Estimates for ideal, clean interfaces

compound  method  remark  result
I41/amd Mo2N(100) on P4mm PbTiO3(100)  ML-predicted r²SCAN+rVV10  this method failed a lab check: work of separation  work of separation (WoS) 2.89 J/m²
hexagonal V<sub>2</sub>AlC(10-10) deposited on hexagonal Hf(0001)  ML-predicted r²SCAN+rVV10  -  work of separation (WoS) 3.02 J/m²
hexagonal Ti<sub>2</sub>InN(0001) deposited on hexagonal TaB<sub>2</sub>(10-11)  ML-predicted r²SCAN+rVV10  -  work of separation (WoS) 4.78 J/m²
Mo<sub>2</sub>B(101) (CuAl2 structure)–Ca(001) interface  ML-predicted r²SCAN+rVV10  this method has passed no lab check, and failed one on pairs that react  interfacial cleavage energy 2.19 J/m²
bcc W(110) deposited on hexagonal Ru<sub>2</sub>B<sub>3</sub>(10-11)  ML-predicted r²SCAN+rVV10  -  work of separation (WoS) 5.55 J/m²
hexagonal Si<sub>3</sub>N<sub>4</sub>(10-10) deposited on double perovskite Ca<sub>3</sub>WO<sub>6</sub>(10-1)  ML-predicted r²SCAN+rVV10  -  work of separation (WoS) 2.57 J/m²
cubic YP(100) deposited on rock-salt LiH(100)  ML-predicted r²SCAN+rVV10  this method failed a lab check: work of separation  work of separation (WoS) 0.44 J/m²
Pb(111) on SnO2(110) (rutile structure)  ML-predicted r²SCAN+rVV10  this method failed a lab check: a work of adhesion's change between two substrates  interfacial cleavage energy 0.97 J/m²
cubic HfN(100) deposited on rock-salt TbN(100)  ML-predicted r²SCAN+rVV10  this method failed a lab check: work of separation  work of separation (WoS) 2 J/m²
Cmcm NbB(111) on C2/m In2Si2O7(010)  ML-predicted r²SCAN+rVV10  this method failed a lab check: work of separation  work of separation (WoS) 2.45 J/m²
hexagonal Be(0001) deposited on trigonal BiPO<sub>4</sub>(0001)  ML-predicted r²SCAN+rVV10  this method failed a lab check: work of separation  work of separation (WoS) 1.27 J/m²
R-3c Al2O3(0001) on F-43m InSb(111)B  ML-predicted r²SCAN+rVV10  -  work of separation (WoS) 1.16 J/m²
Pnma BaCu2S2(100) on P63mc CdBr2(0001) [4H polytype]  ML-predicted r²SCAN+rVV10  -  work of separation (WoS) 0.47 J/m²
rock-salt TbTe(100) deposited on orthorhombic PtGeSe(010)  ML-predicted r²SCAN+rVV10  this method failed a lab check: work of separation  work of separation (WoS) 1.3 J/m²
hcp Er(10-10) deposited on orthorhombic ZrPtGe(001)  ML-predicted r²SCAN+rVV10  -  work of separation (WoS) 3.55 J/m²
tetragonal TiAl<sub>3</sub>(112) deposited on cubic CuBr(110)  ML-predicted r²SCAN+rVV10  this method failed a lab check: work of separation  work of separation (WoS) 1.25 J/m²
Pm-3m VIr3(100) on Pm-3n Nb3Au(100)  ML-predicted r²SCAN+rVV10  -  work of separation (WoS) 5.73 J/m²
rhombohedral BaSiF<sub>6</sub>(11-20) deposited on cubic Na<sub>2</sub>Se(111)  ML-predicted r²SCAN+rVV10  -  work of separation (WoS) 0.33 J/m²
fcc Cu(111) deposited on rhombohedral RbSmSe<sub>2</sub>(0001)  ML-predicted r²SCAN+rVV10  this method failed a lab check: work of separation  work of separation (WoS) 0.38 J/m²
cubic Nb<sub>3</sub>Pt(110) deposited on cubic KCl(110)  ML-predicted r²SCAN+rVV10  this method failed a lab check: work of separation  work of separation (WoS) 0.75 J/m²
R-3m As(0001) on Fm-3m AgCl(110)  ML-predicted r²SCAN+rVV10  this method failed a lab check: work of separation  work of separation (WoS) 0.57 J/m²
ZrB12 (100) [Fm-3m]/BaSnF6 (10-10) [R-3] stack  ML-predicted r²SCAN+rVV10  this method failed a lab check: work of separation  work of separation (WoS) 0.82 J/m²
hexagonal Sr(0001) deposited on orthorhombic Fe<sub>3</sub>Al<sub>2</sub>Si<sub>4</sub>(010)  ML-predicted r²SCAN+rVV10  -  work of separation (WoS) 2.05 J/m²
NiAl(110) on ZrO2(−111) (baddeleyite structure)  ML-predicted r²SCAN+rVV10  this method failed a lab check: a work of adhesion's change between two substrates  interfacial cleavage energy 1.01 J/m²
P6/mmm SrAg5(11-21) on R-3m Y2C(10-14)  ML-predicted r²SCAN+rVV10  -  work of separation (WoS) 1.81 J/m²
cubic LaRu<sub>2</sub>(100) deposited on orthorhombic Nb<sub>3</sub>B<sub>4</sub>(101)  ML-predicted r²SCAN+rVV10  -  work of separation (WoS) 4.34 J/m²
tetragonal Mn<sub>2</sub>Au(001) deposited on tetragonal PrOCl(001)  ML-predicted r²SCAN+rVV10  this method failed a lab check: work of separation  work of separation (WoS) 0.45 J/m²
cubic La(110) deposited on orthorhombic Y<sub>3</sub>TaO<sub>7</sub>(100)  ML-predicted r²SCAN+rVV10  this method failed a lab check: work of separation  work of separation (WoS) 1.84 J/m²
hexagonal Zr<sub>5</sub>Si<sub>3</sub>(10-10) deposited on cubic YH<sub>2</sub>(111)  ML-predicted r²SCAN+rVV10  -  work of separation (WoS) 2.16 J/m²
P-3m1 Mg3Sb2(10-11) on P212121 BeO2H2(101)  ML-predicted r²SCAN+rVV10  -  work of separation (WoS) 0.51 J/m²
monoclinic ZrTe<sub>3</sub>(001) deposited on TiSi<sub>2</sub>(010) [Fddd]  ML-predicted r²SCAN+rVV10  -  work of separation (WoS) 0.84 J/m²
P63/mmc Be(0001) on Pnnm InS(101)  ML-predicted r²SCAN+rVV10  this method failed a lab check: work of separation  work of separation (WoS) 1.05 J/m²